Task: estimate the ML-r²SCAN result for a (0001)-oriented Hf$_{3}$Zr$_{9}$O$_{4}$ surface (space group R32, No. 155).
Answer: surface energy 1.86 J/m²

Task: estimate the ML-r²SCAN result for the (001) surface of Sr2TiO4 (space group Pbam).
Answer: surface energy 0.78 J/m²